None of the values below was calculated or measured; each is a machine-learned estimate of what the named method would yield. Some random noise has been added.

Note on an interstitial Pd atom at the plane of contact between Rh2Sb and Si(110) (remark: an idealized interface): dopant segregation energy (positive if the dopant prefers the semiconductor interior to every interface site) with surrogate r2SCAN is about -1.8 eV.
The surrogate r2SCAN prediction for the dopant segregation energy (positive if the dopant prefers the semiconductor interior to every interface site) of Sb at a site normally held by Si at the plane of contact between NiGe and Si(111) (remark: an idealized interface) is about -0.5 eV.
Surrogate HSE06 puts the pair binding energy (energy of the isolated neutral defects minus that of the neutral pair) for the nearest-neighbour configuration of La on the Si sublattice and an interstitial W atom in Si (Fd-3m) at 2.1 eV.
Note that the surrogate r2SCAN dopant segregation energy (best interface site relative to the semiconductor interior, negative if the interface is preferred) for P on the Si sublattice at the plane of contact between amorphous Ti0.8B0.2O1.63N0.18 and SiGe(001) (remark: an idealized interface; a learned potential made the glass) is -0.38 eV.
The surrogate HSE06 defect-pair binding energy for substitutional Ag next to B occupying one Si site in Si (remark: all defects neutral) is 0.4 eV.
The work of separation (relaxed, with the impurity staying on whichever surface gives the lower energy) obtained with surrogate r2SCAN+rVV10 for CuAu(101) on rock salt-type TaN(110) with F at an areal density of 4.9 nm^-2 trapped beneath the film (remark: this method has passed no lab check, and failed one on pairs that react) is 0.3 J/m².
The surrogate HSE06 functional places the pair binding strength (energy by which the neutral pair lies below its separate neutral constituents) for a single Ti atom replacing Ge next to a single Cu interstitial in germanium at 0.61 eV.
In this work, the pair binding energy (neutral charge states, negative if unbound) for a complex of the Sc vacancy and the O vacancy at nearest-neighbour separation in Sc2O3 at the surrogate HSE06 level is about 6.3 eV.
Within surrogate r2SCAN, the relaxed separation energy per unit area for Rh(001) on BaWO4(001) (scheelite structure) with 3.2 atoms of N per square nanometre trapped beneath the film (remark: not checked against measurements) comes to 0.31 J/m².
Within the surrogate r2SCAN+rVV10 approximation, the relaxed separation work (lower of the values for leaving the impurity on the film or on the substrate) for Ru(0001) bonded to BaSO4(100) (baryte structure) with 8.4e14 atoms/cm² of S in between (remark: this method failed a lab check: a work of adhesion's change between two substrates) takes the value 0.55 J/m².
This section concerns an interface holding 4.5e14 atoms/cm² of Ti between Sb(0001) and cubic perovskite-type KMgF3(110) (remark: not checked against measurements), whose film-substrate work of separation (including relaxation, with the impurity remaining on the surface where it is more stable) in surrogate r2SCAN is 0.2 J/m².
